Approximate values from a learned model for real and hypothetical materials:

## Pb8C4O3 [R-3m]
ML-r2SCAN meta-GGA results
shear modulus: 18.1 GPa

## Pb12SeS7O24F8 [C2/c]
ML-r2SCAN meta-GGA results
shear modulus: 18.6 GPa

## Ni2Se3 [P-31c]
ML-r2SCAN+rVV10 results
shear modulus: 39.6 GPa

## Sb4SeS2 [P-43m]
ML-r2SCAN meta-GGA results
shear modulus: 10.4 GPa